According to ML-HSE06, Br2 Cl6 Ru1 (space group C2/c) has an estimated bandgap of 1.31 eV.